Machine-learning estimates, not calculations

formula  symmetry  case  method  remark  result
alpha-germanium  -  S–Te defect pair (SGe–TeGe)  surrogate HSE06  -  association energy for S_Ge⁰ + Te_Ge²⁺ ⇌ (S_Ge–Te_Ge)²⁺ (positive if bound) 1.47 eV
zinc-blende GaAs  F-43m  vacancy of Ga next to interstitial Mn  ML-HSE06  -  association energy for V_Ga⁻ + Mn_i²⁺ ⇌ (V_Ga–Mn_i)⁺ (positive if bound) 1.97 eV
bixbyite In2O3  Ia-3  As on In's site next to Ge on In's site  ML-HSE06  -  association energy for neutral defects (positive if bound) 0.17 eV
alpha-quartz SiO2  P3221  Ba on Si's site next to Ge on Si's site  surrogate HSE06  -  association energy for Ba_Si²⁺ + Ge_Si⁰ ⇌ (Ba_Si–Ge_Si)²⁺ (positive if bound) 0.38 eV
4H-SiC  P63mc  Ga on Si's site next to Sb on C's site  surrogate HSE06  -  association energy for p-type limit, E_F = E_v (positive if bound) 1.16 eV
cubic yttrium sesquioxide  -  As–vacancy defect pair (AsO–VY)  ML-HSE06  -  association energy for As_O⁻ + V_Y³⁻ ⇌ (As_O–V_Y)⁴⁻ (positive if bound) 0 eV
o-hafnium(IV) oxide  Pca2_1, No. 29  Be–Mg defect pair (BeHf–MgHf)  estimated HSE06  shallow levels aren't counted  (0/-) charge transition level above the VBM 1.55 eV
hexagonal lanthanum sesquioxide  -  diffusion of La-site Cd via La vacancies, q=-4  ML-predicted HSE06  -  migration barrier 1.41 eV
ceria (CeO2)  Fm-3m  Sn on Ce's site next to interstitial Fe  ML-estimated HSE06  shallow levels aren't counted  (0/-) charge transition level below the CBM 0.2 eV
zinc-blende boron monoarsenide  -  O_i migration, q=-2  ML-predicted r2SCAN  -  migration barrier 1.82 eV
periclase (magnesium monoxide)  -  Lu–Sc defect pair (LuMg–ScMg)  estimated HSE06  -  association energy for neutral defects (positive if bound) 0.6 eV
cubic diamond (carbon)  -  Cu–Na defect pair (Cu_i–Na_i)  ML-estimated HSE06  -  association energy for n-type limit, E_F = E_c (positive if bound) 2.3 eV
zinc-blende InP  F-43m  As on In's site next to Sc on In's site  ML-HSE06  -  association energy for n-type limit, E_F = E_c (positive if bound) 0.12 eV
wurtzite AlN  P63mc  I on N's site next to Zn on Al's site  ML-predicted HSE06  -  association energy for I_N²⁺ + Zn_Al⁻ ⇌ (I_N–Zn_Al)⁺ (positive if bound) 1.78 eV
sinoite (disilicon dinitride oxide)  -  Ca–S defect pair (CaSi–SN)  estimated HSE06  shallow levels aren't counted  (-/3-) charge transition level below the CBM 0.39 eV
anatase titanium(IV) oxide  I4_1/amd, No. 141  Se–Ta defect pair (SeO–TaTi)  surrogate HSE06  -  association energy for Fermi level at the host's own trapped hole's level (positive if bound) -1.54 eV
monoclinic zirconium(IV) oxide  P2_1/c, No. 14  Ga–Fe defect pair (Ga_Zr–Fe_i)  ML-predicted HSE06  shallow levels aren't counted  (+/0) charge transition level above the VBM 2.63 eV
diamond cubic Si  Fd-3m  Ga on Si's site next to interstitial Cl  ML-estimated HSE06  -  association energy for neutral defects (positive if bound) 1.84 eV
zinc-blende aluminium arsenide  -  Bi_i migration, q=0  surrogate HSE06  -  migration barrier 1.24 eV
HfSiO4  I41/amd  Mn on Si's site next to a vacancy of Hf  ML-predicted HSE06  -  association energy for Mn_Si⁰ + V_Hf³⁻ ⇌ (Mn_Si–V_Hf)³⁻ (positive if bound) 2.07 eV
wurtzite gallium mononitride  P6_3mc, No. 186  La–O defect pair (La_Ga–O_i)  ML-estimated HSE06  shallow levels aren't counted  (2+/+) charge transition level above the VBM 0.1 eV
cubic scandium sesquioxide  -  As–Cl defect pair (As_O–Cl_i)  surrogate HSE06  -  association energy for As_O⁻ + Cl_i⁺ ⇌ (As_O–Cl_i)⁰ (positive if bound) 1.28 eV
sphalerite zinc telluride  -  Si–vacancy defect pair (SiZn–VTe)  estimated HSE06  -  association energy for Si_Zn²⁺ + V_Te⁰ ⇌ (Si_Zn–V_Te)²⁺ (positive if bound) 0.51 eV
rutile germanium(IV) oxide  -  Cd–Ta defect pair (CdGe–TaGe)  ML-predicted HSE06  -  association energy for Cd_Ge⁻ + Ta_Ge⁺ ⇌ (Cd_Ge–Ta_Ge)⁰ (positive if bound) 0.82 eV